Estimates from a network trained on simulations:

WMgLaNaO<sub>6</sub> (space group P2<sub>1</sub>/c, #14) by ML-r2SCAN meta-GGA => formation enthalpy -2.91 eV per atom
ZnSiN2 (space group Pna21), interstitial Si by ML-r²SCAN with HSE06 band edges (remark: further charges may be stable) => acceptor level (0/-) above E<sub>v</sub> 3.74 eV
non-crystalline ZrO<sub>2</sub>-HfO<sub>2</sub>-Ta<sub>2</sub>O<sub>5</sub> (41.5 mol% HfO<sub>2</sub> and 6.4 mol% Ta<sub>2</sub>O<sub>5</sub>, balance ZrO<sub>2</sub>) by ML-r²SCAN with HSE06's shift (remark: a learned potential made the glass; this method failed a lab check) => predicted E<sub>g</sub> (Tauc) 4.99 eV
Mo(110) on a B-ended HfB<sub>2</sub>(0001) substrate by ML-r²SCAN+rVV10 (remark: this method failed a lab check) => work of separation 6.12 J/m²
Cu<sub>2</sub>VAl<sub>2</sub>O<sub>7</sub> (space group Cm, #8) by ML-HSE06 hybrid DFT => predicted bandgap 1.87 eV
Ca<sub>2</sub>O<sub>3</sub>Li<sub>2</sub> (space group P-3m1, #164) by ML-r2SCAN meta-GGA => r2SCAN high-frequency relative permittivity 3.25
non-crystalline BaO-MgO-HfO<sub>2</sub> (38 mol% MgO and 7 mol% HfO<sub>2</sub>, balance BaO) by ML-r²SCAN+rVV10 (remark: a learned potential made the glass) => E<sub>form</sub> -2.96 eV per atom
Pd2InGa (space group P63/mmc) by ML-r2SCAN meta-GGA => G 42.1 GPa
amorphous Ga40Se55As5 by ML-r²SCAN+rVV10 (remark: a learned potential made the glass) => E<sub>form</sub> -0.56 eV per atom
SrSe<sub>2</sub> (space group Pnma, #62), (100) surface by ML-r2SCAN meta-GGA => γ<sub>surf</sub> 0.42 J/m²
Li10Zr5Cu2Hg3F40 (space group I-4) by ML-r2SCAN meta-GGA => formation enthalpy -3.22 eV per atom
Sc2PtAl8 (space group P4/mmm), (112) surface by an ML model of the study of adsorption in HSE06+D4 (starting from r²SCAN's structures) => E<sub>ads</sub>(H) from HSE06+D4 -0.73 eV
non-crystalline Ga<sub>0.63</sub>Zn<sub>0.26</sub>In<sub>0.11</sub>O<sub>1.37</sub> by ML-r²SCAN+rVV10 (remark: a learned potential made the glass) => E<sub>form</sub> -1.88 eV per atom
VRb<sub>2</sub>Te<sub>2</sub>S (space group P-1, #2) by ML-G0W0 with spin-orbit coupling => predicted bandgap 1.85 eV
NiBF<sub>5</sub> (space group I-42m, #121) by ML-r²SCANh => static dielectric constant 4.09
PdNaRbTeO<sub>5</sub> (space group Pmmn, #59) by ML-HSE06 hybrid DFT => predicted bandgap 3.26 eV
ScIn (space group P63/mmc), (10-10) surface by ML-r2SCAN meta-GGA => γ<sub>surf</sub> 1.03 J/m²
ordered SiTe<sub>1.5</sub>S<sub>0.5</sub> (space group Cm, #8), tellurium antisite on the sulfur site, at the defect's most favorable μ limit by ML-r²SCAN+rVV10 with HSE06 band edges (remark: further charges may be stable) => defect formation energy with E<sub>F</sub> halfway between the VBM and CBM -0.13 eV
In<sub>2</sub>Tl<sub>3</sub>Sr<sub>5</sub>Se<sub>5</sub>Cl<sub>5</sub> (space group R3m, #160) by ML-r²SCAN+rVV10 => m<sub>e</sub>* 0.48 m₀
Mg<sub>3</sub>Si<sub>8</sub>Ge<sub>4</sub>Se<sub>9</sub> (space group R3m, #160) by ML-r²SCAN+rVV10 => average linear thermal expansion coefficient at room temperature 5.9 ppm/°C
Pt<sub>15</sub>Ir<sub>3</sub>Ni<sub>5</sub>AlZr<sub>8</sub> (space group P-4, #81) by ML-r2SCAN meta-GGA => intrinsic resistivity at 300 K 31.6 μΩ cm
Ti<sub>6</sub>H<sub>6</sub>ZnN<sub>10</sub>O<sub>2</sub>S (space group P-1, #2), (01-2) surface, from the bulk band edges by ML-HSE06 hybrid DFT => ionization potential 5.85 eV
amorphous Nb33Te29Se38 by ML-r²SCAN+rVV10 (remark: a learned potential made the glass) => E 36.0 GPa
Ag<sub>2</sub>Al<sub>2</sub>SeS<sub>4</sub>O<sub>3</sub> (space group P-1, #2) by ML-r2SCAN meta-GGA => hole effective mass m<sub>p</sub>* 1.21 m₀